Surrogate-model predictions

ML-estimated HSE06 predicts that a Mg atom occupying a Si site paired with a Cu_i interstitial in α-quartz SiO2 (remark: shallow levels aren't counted) has a transition level above valence band (-1/-3) of 7.49 eV.